Within ML-HSE06, a phosphorus substitutional on silicon in orthorhombic Sr2Si (Pnma) (remark: further charges may be stable) is found to have an E(+1/0) - E_VBM of 0.8 eV.
Within ML-r2SCAN, a boron substitutional on silicon in sinoite (Si2N2O) (remark: further charges may be stable) is found to have an E(+1/0) - E_VBM of 0.2 eV.
Within ML-r2SCAN with HSE06 band edges, a tungsten substitutional on niobium in cation-ordered rock-salt Li3NbO4 (remark: further charges may be stable) is found to have an E(+1/0) - E_VBM of 4.4 eV.
An iron substitutional on magnesium in rhombohedral MgZrO3 (R-3c) was studied in ML-HSE06 (remark: further charges may be stable), where its E(+1/0) - E_VBM equals 3.2 eV.
A manganese substitutional on scandium in rhombohedral AgScO2 (R-3m) was studied in ML-DD-RSH-CAM (remark: further charges may be stable), where its E(+1/0) - E_VBM equals 1.3 eV.
Interstitial H in Mn3Ge6Bi3O14 (I4/mmm) was studied in ML-DD-RSH-CAM (remark: further charges may be stable), where its E(+1/0) - E_VBM equals 2.2 eV.
A tellurium self-interstitial in hexagonal Li5BiTe (P63/mmc) was studied in ML-r2SCAN+rVV10 with HSE06 band edges (remark: further charges may be stable), where its E(+1/0) - E_VBM equals 0.1 eV.
Within ML-HSE06, a magnesium substitutional on copper in monoclinic LiCuCO3 (P21/c) (remark: further charges may be stable) is found to have an E(+1/0) - E_VBM of 2.0 eV.